Crystal; Space group; Theory; Cohesive energy including spin-orbit coupling [eV atom⁻¹]
Cs3Ge2I7; #139; ML-r2SCAN+rVV10; 2.59
LuBi3O4Br4; #38; ML-r2SCAN+rVV10; 3.93
Ba2MgPtO6; #225; ML-DFT-r2SCAN; 4.93
MnNiPd2; #59; ML-DFT-r2SCAN; 4.26
Pd2Pt6In; C2/m; ML-DFT-r2SCAN; 4.79
ordered YIn0.5Ga1.5; #156; ML-DFT-r2SCAN; 3.79
CaSnCuTeAs2; Cmcm; ML-r2SCAN+rVV10; 3.47
C28H28N2O4; P-1; ML-DFT-r2SCAN; 4.96
FrTlI4; #14; ML-r2SCAN+rVV10; 2.07
Ca9Ni24Ag2Rh; #146; ML-DFT-r2SCAN; 3.98
Ta3MgB; #63; ML-DFT-r2SCAN; 6.33
YPd2Ag4; #139; ML-DFT-r2SCAN; 3.76